Learned estimates of DFT results for known or invented materials (not simulated directly)

At the ML-r2SCAN on a learned potential's paths level, zinc vacancy migration in Zn$_{4}$Se$_{3}$Te (space group No. 215) (ion charge: 2, path: the easiest) shows a diffusion energy barrier of 1.14 eV. At the ML-r2SCAN on a learned potential's paths level, mercury vacancy migration in EuAl$_{2}$Hg$_{2}$S$_{6}$ (space group No. 150) (ion charge: 2, path: the easiest) shows a diffusion energy barrier of 0.70 eV. At the ML-HSE06 on a learned potential's paths level, migration of the gallium interstitial in Dy$_{5}$Ga$_{3}$O$_{12}$ (space group No. 230) (ion charge: 2, path: the easiest) shows a diffusion energy barrier of 1.00 eV. At the ML-r2SCAN on a learned potential's paths level, lead vacancy migration in Pb$_{3}$Ga$_{3}$Nb$_{2}$SbO$_{14}$ (space group No. 150) (ion charge: 2, path: the easiest) shows a diffusion energy barrier of 1.66 eV. According to ML-r2SCAN on a learned potential's paths, magnesium vacancy migration in chalcopyrite magnesium germanium diphosphide (ion charge: 2, path: the easiest) has a diffusion energy barrier of 0.64 eV. At the ML-r2SCAN+rVV10 on a learned potential's paths level, migration of the rubidium interstitial in RbErS$_{2}$ (space group No. 194) (ion charge: 1, path: the easiest) shows a diffusion energy barrier of 0.26 eV. According to ML-r2SCAN on a learned potential's paths, migration of the hydrogen interstitial in V$_{2}$CrH$_{2}$ (space group No. 139) (path: the easiest) has a diffusion energy barrier of 0.62 eV. According to ML-r2SCAN on a learned potential's paths, migration of the zinc interstitial in Ru$_{3}$Zn (space group No. 51) (path: the easiest) has a diffusion energy barrier of 0.40 eV.